Neither calculated nor measured, every value below is a machine-learned model's estimate of what the named method would find. Some random noise has been added.

The ML-predicted HSE06 result for the neutral binding energy (referenced to the two isolated neutral defects, positive if pairing is favoured) of a complex of Y occupying one Si site and Sn at a site normally held by Si at nearest-neighbour separation in SiGe, ordered as zinc blende (the real alloy is random) is -0.07 eV.
In this work, the cluster binding energy (isolated neutral vacancy and dopants minus the neutral cluster) for a vacancy decorated with one B and three In on adjacent substitutional sites in silicon at the ML-predicted HSE06 level is about 5.5 eV.
As for an interstitial H atom at the interface that Si(111) forms with Al (fcc) (remark: an idealized interface), the solute segregation energy (energy with the dopant at its preferred interface site less that with it in the semiconductor) with ML-predicted r2SCAN comes out at about -0.4 eV.
If ML-predicted r2SCAN+rVV10 is used for In(101)/ZrO2(001) (tetragonal zirconia structure) with a sheet density of 4.8e14 F atoms per cm² between film and substrate (remark: this method failed a lab check: a work of adhesion's change between two substrates), the resulting relaxed work of adhesion is 1.27 J/m2.
For Ba on the In sublattice as a nearest neighbour of the Sb_As substitutional defect in In0.5Ga0.5As, with In and Ga in alternate (001) planes (the real alloy is mostly random), we find the ML-predicted HSE06 neutral-pair binding energy (positive when the pair is more stable than its separate neutral parts) to be 0.4 eV.
For silicon with an extra Co atom between lattice sites sitting right next to Ga occupying one Si site, the pair binding strength (energy by which the neutral pair lies below its separate neutral constituents) at the ML-predicted HSE06 level of theory is 1.4 eV.
For a pair of adjacent defects in Ge comprising the Ni_i defect and F occupying one Ge site (remark: all defects neutral), we find the ML-predicted HSE06 defect-defect binding energy to be about 2.0 eV.
For a single Ta interstitial trapped by the dopant-decorated vacancy Ga3V in Si (Fd-3m), ML-predicted HSE06 gives the trapping energy (energy released when the neutral cluster binds one more neutral interstitial) as about 2.14 eV.
For the nearest-neighbour pair of F substituting for O and an interstitial O atom in HfZrO4 (Pc) (remark: all defects neutral), the defect-pair binding energy expected from ML-predicted HSE06 is 3.5 eV.
System: the complex formed when one S atom in an interstitial position joins the vacancy-centred BV cluster in Ge; functional: ML-predicted HSE06; trapping energy (energy released when the neutral cluster binds one more neutral interstitial): 3.99 eV.
